Vacancy-mediated mercury self-diffusion in BiHg3Te4 (Pm-3m) (ion charge: 2, path: the easiest) was studied in ML-HSE06 on a learned potential's paths, where its E_mig equals 0.82 eV. Within ML-r²SCAN on a learned potential's paths, silicon diffusing interstitially in ZrCoSi5 (Pnma) (path: the easiest) is found to have an E_mig of 0.70 eV. Within ML-HSE06 on a learned potential's paths, vacancy-mediated titanium self-diffusion in Ti2Sn3Pb9O16 (Cm) (ion charge: 2, path: the easiest) is found to have an E_mig of 2.31 eV. Within ML-r²SCAN on a learned potential's paths, indium diffusing interstitially in ordered Ga0.5In0.5P (I-42d) (ion charge: 3, path: the easiest) is found to have an E_mig of 0.79 eV. As migration by the vacancy mechanism in As (Fd-3m) (path: the easiest) was studied in ML-r²SCAN on a learned potential's paths, where its E_mig equals 0.46 eV. Within ML-r²SCAN on a learned potential's paths, vacancy-mediated tellurium self-diffusion in SnPTe3 (R-3) (ion charge: 2, path: the easiest) is found to have an E_mig of 0.79 eV. Oxygen diffusing interstitially in Cd2OSe (I-42d) (path: the easiest) was studied in ML-r²SCAN on a learned potential's paths, where its E_mig equals 0.86 eV. Vacancy-mediated oxygen self-diffusion in C11H11ClN4O2 (Cc) (ion charge: -2, path: the easiest) was studied in ML-r²SCAN on a learned potential's paths, where its E_mig equals 1.05 eV. Te migration by the interstitial mechanism in Al3Te5 (Pnnm) (path: the easiest) was studied in ML-r²SCAN+rVV10 on a learned potential's paths, where its E_mig equals 0.39 eV. Within ML-r²SCAN on a learned potential's paths, vacancy-mediated aluminum self-diffusion in Mn4Al5 (I4/mmm) (path: the easiest) is found to have an E_mig of 0.55 eV. Within ML-HSE06 on a learned potential's paths, vacancy-mediated gallium self-diffusion in bixbyite gallium(III) oxide (ion charge: 3, path: the easiest) is found to have an E_mig of 1.44 eV. Within ML-r²SCAN on a learned potential's paths, vacancy-mediated selenium self-diffusion in Sc2AsSe (P6_3/mmc) (path: the easiest) is found to have an E_mig of 2.57 eV. Within ML-r²SCAN+U on a learned potential's paths, vacancy-mediated lanthanum self-diffusion in La4V3O8 (I4/mmm) (ion charge: 3, path: the easiest) is found to have an E_mig of 2.60 eV. Manganese diffusing interstitially in Mn5Cu3 (Cmmm) (path: the easiest) was studied in ML-r²SCAN on a learned potential's paths, where its E_mig equals 0.44 eV. Within ML-HSE06 on a learned potential's paths, vacancy-mediated strontium self-diffusion in SrWO4 (strontium tungstate) (I4_1/a) (ion charge: 2, path: the easiest) is found to have an E_mig of 1.76 eV. Within ML-r²SCAN on a learned potential's paths, B migration by the vacancy mechanism in Ru4Ti3B2 (P4/mmm) (path: the easiest) is found to have an E_mig of 3.23 eV. Vacancy-mediated barium self-diffusion in BaPd2In (P6_3/mmc) (path: the easiest) was studied in ML-r²SCAN on a learned potential's paths, where its E_mig equals 0.91 eV. Tellurium diffusing interstitially in OsSbTe (P2_1/c) (path: the easiest) was studied in ML-r²SCAN+rVV10 on a learned potential's paths, where its E_mig equals 1.02 eV. Within ML-r²SCAN on a learned potential's paths, vacancy-mediated zinc self-diffusion in BaZnO2 (barium zincate) (P3_121) (ion charge: 2, path: the easiest) is found to have an E_mig of 2.17 eV. Vacancy-mediated sulfur self-diffusion in CsSmS2 (Pmm2) (ion charge: -2, path: the easiest) was studied in ML-HSE06 on a learned potential's paths, where its E_mig equals 1.19 eV. Vacancy-mediated beryllium self-diffusion in ordered BeSe0.875Te0.125 (F-43m) (ion charge: 2, path: the easiest) was studied in ML-r²SCAN on a learned potential's paths, where its E_mig equals 1.62 eV. Within ML-r²SCAN on a learned potential's paths, calcium diffusing interstitially in Ca2Sb6O15(MoO3)2 (P4_2) (ion charge: 2, path: the easiest) is found to have an E_mig of 1.59 eV. Strontium diffusing interstitially in Sr3SnO (Pnma) (ion charge: 2, path: the easiest) was studied in ML-HSE06 on a learned potential's paths, where its E_mig equals 0.19 eV. Hafnium diffusing interstitially in K2PbHfTe4 (P1) (path: the easiest) was studied in ML-r²SCAN on a learned potential's paths, where its E_mig equals 1.06 eV.